Output of a DFT surrogate for possibly hypothetical materials (not simulated directly):

Formula  Symmetry  System  Method  Remark  E(+1/0) - E_VBM [eV]
Ag3NSeO3  No. 161  Tm incorporated on the Ag sublattice  ML-r2SCAN with HSE06 band edges  further charges may be stable; 4f levels left out  1.51
Fe2MgSe4  R-3m, no. 166  Fe_i  ML-r2SCAN+rVV10 with HSE06 band edges  further charges may be stable  1.10
yttrium niobate (YNbO4)  C2/c, no. 15  O_i  ML-r2SCAN with HSE06 band edges  further charges may be stable  0.96
zirconia (ZrO2)  P21/c, no. 14  Au_O  ML-r2SCAN with HSE06 band edges  further charges may be stable  3.13
lanthanum indate (LaInO3)  Pnma, no. 62  Sn_In  ML-HSE06  further charges may be stable  4.34
RaS5Si2  Fd-3m, no. 227  S_i  ML-HSE06  further charges may be stable  0.64
Mg4Se3S  Pmn21  Er on Mg's site  ML-r2SCAN+rVV10 with HSE06 band edges  further charges may be stable; 4f levels left out  3.53
Gd2GeSe  I-42d, no. 122  Sb_Ge  ML-HSE06  further charges may be stable  0.48
Cd2GaLiS4  Aea2, no. 41  S_Cd  ML-r2SCAN+rVV10 with HSE06 band edges  further charges may be stable  0.84
CuSScSe2Sr  Cmcm, no. 63  Tb_Sr  ML-r2SCAN with HSE06 band edges  further charges may be stable; 4f levels left out  1.59
Cd2P4SiSn  I-4, no. 82  Ga_Si  ML-HSE06  further charges may be stable  0.09
AsGaSZn  R3m, no. 160  Al_Zn  ML-HSE06  further charges may be stable  1.90
silver aluminum sulfide (AgAlS2)  R-3m, no. 166  V_S  ML-HSE06  further charges may be stable  1.40
lutetium niobate (LuNbO4)  I41/a, no. 88  W_Nb  ML-DD-RSH-CAM  further charges may be stable  4.44
MgO2Sr  Cm, no. 8  La_Sr  ML-r2SCAN with HSE06 band edges  further charges may be stable  4.68
As4Ga4SZn  R3m, no. 160  Mn_Ga  ML-DD-RSH-CAM  further charges may be stable  0.01
Mg2Si2As3P  C2  Ge on Si's site  ML-DD-RSH-CAM  further charges may be stable  0.01
minrecordite C2CaO6Zn  -  Ho_Zn  ML-HSE06  further charges may be stable; 4f levels left out  5.11
niobium oxyphosphate (NbO(PO4))  P4/n, no. 85  Rh_P  ML-r2SCAN with HSE06 band edges  further charges may be stable  1.58
AsLaO3  R-3m, no. 166  As_La  ML-HSE06  further charges may be stable  1.06
Be2GeP4Sn  I-4, no. 82  Al_Be  ML-r2SCAN with HSE06 band edges  further charges may be stable  1.48
orthorhombic silver indium sulfide  -  H_i  ML-r2SCAN with HSE06 band edges  further charges may be stable  1.58
FO5SeVZn  Pbca, no. 61  Mo_V  ML-r2SCAN with HSE06 band edges  further charges may be stable  2.98
strontium bromate (Sr(BrO3)2)  Pa-3, no. 205  H_i  ML-HSE06  further charges may be stable  3.16
CdPSb  C2, no. 5  S_P  ML-r2SCAN+rVV10 with HSE06 band edges  further charges may be stable  0.69
silicon (Si)  P63/mmc, no. 194  N_Si  ML-HSE06  further charges may be stable  0.26
zinc metagermanate (ZnGeO3)  R3c, no. 161  H_i  ML-HSE06  further charges may be stable  3.67
Li2N2Sn  I-42d, no. 122  V_N  ML-r2SCAN+rVV10 with HSE06 band edges  further charges may be stable  2.20
AgNa3O2  Ibam, no. 72  F_O  ML-r2SCAN with HSE06 band edges  further charges may be stable  1.71
ordered In0.125Al0.875N  Cm, no. 8  Si_Al  ML-r2SCAN with HSE06 band edges  further charges may be stable  4.48
B20GeMg5  Fm-3m, no. 225  V_Ge  ML-HSE06  further charges may be stable  0.44
BiO3Tm  R3c, no. 161  V_O  ML-HSE06  further charges may be stable; 4f levels left out  2.80